Machine-learning estimates, not calculations

When Na (110) bonded to Y2SiO5 (−111) (X2 oxyorthosilicate structure) is calculated with estimated r²SCAN+rVV10 (remark: this method failed a lab check: a work of adhesion's change between two substrates), the W_sep is 0.79 J m⁻².
When the LaNi2 (110)/Nb3Au (110) interface is calculated with estimated r²SCAN+rVV10, the W_sep is 4.26 J m⁻².
We ran estimated r²SCAN+rVV10 on the TaSi2 (10-10)/Ba2MgWO6 (110) interface (remark: this method failed a lab check: work of separation) and found that its W_sep is 1.94 J m⁻².
When the BaMoO3 (100)/Au (111) interface is calculated with estimated r²SCAN+rVV10, the W_sep is 1.53 J m⁻².
We ran estimated r²SCAN+rVV10 on the Y2BiO2 (001)/Al (110) interface and found that its W_sep is 2.05 J m⁻².
We ran estimated r²SCAN+rVV10 on the BiGaO3 (100)/TlF (100) interface and found that its W_sep is 0.34 J m⁻².
When P6422 TaSi2(10-10) on Pnna BiNbO4(110) is calculated with estimated r²SCAN+rVV10 (remark: this method failed a lab check: work of separation), the W_sep is 2.45 J m⁻².
We ran estimated r²SCAN+rVV10 on the ZrB2 (11-20)/LuRh2 (110) interface and found that its W_sep is 4.64 J m⁻².
When the hexagonal La (0001)/TmIn3 (100) interface is calculated with estimated r²SCAN+rVV10, the W_sep is 2.3 J m⁻².
When La (111) bonded to B-terminated TiB2 (0001) (aluminium diboride structure) is calculated with estimated r²SCAN+rVV10 (remark: this method has passed no lab check, and failed one on pairs that react), the W_sep is 4.52 J m⁻².
We ran estimated r²SCAN+rVV10 on the TiTc (100)/PdF4 (010) interface (remark: this method failed a lab check: work of separation) and found that its W_sep is 7.13 J m⁻².
When the CuAu (001)/BaZnOS (001) interface is calculated with estimated r²SCAN+rVV10 (remark: this method failed a lab check: work of separation), the W_sep is 1.13 J m⁻².
When Ce (001) bonded to AlF3 (10−10) (rhombohedral trifluoride structure) is calculated with estimated r²SCAN+rVV10 (remark: this method failed a lab check: a work of adhesion's change between two substrates), the W_sep is 1.47 J m⁻².
We ran estimated r²SCAN+rVV10 on Ia-3 In2O3(110) on P21/m HfS3(001) and found that its W_sep is 0.48 J m⁻².
When the Mo (100)/SnSe (111) (Cmcm) interface is calculated with estimated r²SCAN+rVV10 (remark: this method failed a lab check: work of separation), the W_sep is 3.12 J m⁻².
We ran estimated r²SCAN+rVV10 on Mo (110) bonded to YTaO4 (010) (M′-fergusonite structure) (remark: this method failed a lab check: a work of adhesion's change between two substrates) and found that its W_sep is 1.44 J m⁻².
We ran estimated r²SCAN+rVV10 on the Nb3Te4 (10-10)/ZrTe (10-11) interface and found that its W_sep is 1.63 J m⁻².
When the Ti3B4 (001)/Ta2O5 (111) interface is calculated with estimated r²SCAN+rVV10 (remark: this method failed a lab check: work of separation), the W_sep is 2.72 J m⁻².
When P31c Si3N4(10-10) on I4/mmm Sr2ZnN2(001) is calculated with estimated r²SCAN+rVV10, the W_sep is 2.33 J m⁻².
We ran estimated r²SCAN+rVV10 on the Mg (0001)/PbTe (100) interface (remark: this method failed a lab check: work of separation) and found that its W_sep is 0.77 J m⁻².
We ran estimated r²SCAN+rVV10 on the ScRh3 (100)/Cu2HgGeS4 (001) interface (remark: this method failed a lab check: work of separation) and found that its W_sep is 2.73 J m⁻².
When the ZrH2 (101)/ZrSe2 (0001) interface is calculated with estimated r²SCAN+rVV10 (remark: this method failed a lab check: work of separation), the W_sep is 0.8 J m⁻².
We ran estimated r²SCAN+rVV10 on the FeCo (110)/Hf5Ge3 (10-10) interface and found that its W_sep is 4.4 J m⁻².
When Pb (111) bonded to B-terminated Ta2B (001) (CuAl2 structure) is calculated with estimated r²SCAN+rVV10 (remark: this method has passed no lab check, and failed one on pairs that react), the W_sep is 1.76 J m⁻².
We ran estimated r²SCAN+rVV10 on V (110) bonded to Nb2C (0001) (anti-CdI2 structure) (remark: this method has passed no lab check, and failed one on pairs that react) and found that its W_sep is 5.2 J m⁻².
We ran estimated r²SCAN+rVV10 on Mo (110) bonded to Ta-terminated TaN (10−12) (tungsten carbide structure) (remark: this method has passed no lab check, and failed one on pairs that react) and found that its W_sep is 4.6 J m⁻².
We ran estimated r²SCAN+rVV10 on F-43m NiMnSb(111) on P-3m1 Pd3P2S8(0001) (remark: this method failed a lab check: work of separation) and found that its W_sep is 1.88 J m⁻².
We ran estimated r²SCAN+rVV10 on R-3c Al6Ge5(10-11) on R-3 CaPtF6(01-12) and found that its W_sep is 3.17 J m⁻².
We ran estimated r²SCAN+rVV10 on the Sm (0001)/Ti5Si3 (0001) interface and found that its W_sep is 2.86 J m⁻².
We ran estimated r²SCAN+rVV10 on the Mo2GaC (0001)/MoSe2 (0001) interface (remark: this method failed a lab check: work of separation) and found that its W_sep is 1.47 J m⁻².
We ran estimated r²SCAN+rVV10 on Fm-3m VH2(110) on Pm-3m LaPd3(100) and found that its W_sep is 2.96 J m⁻².
We ran estimated r²SCAN+rVV10 on I4/mcm Cr5B3(001) on P63/mmc Re(10-10) and found that its W_sep is 6.21 J m⁻².